Sr4Zn3Ge5(10-12) surface [P-6m2]
functional: ML-DFT-r2SCAN
surface energy: 0.8 J m-2

ThP2S6(1 3 0) surface [P4_2/m]
functional: ML-DFT-r2SCAN
surface energy: 0.2 J m-2

Bi8As6Pt5(2 2 -1) surface [Cm]
functional: ML-DFT-r2SCAN
surface energy: 0.6 J m-2

Ba5Bi6O18(0 1 0) surface [C2/m]
functional: ML-DFT-r2SCAN
surface energy: 0.7 J m-2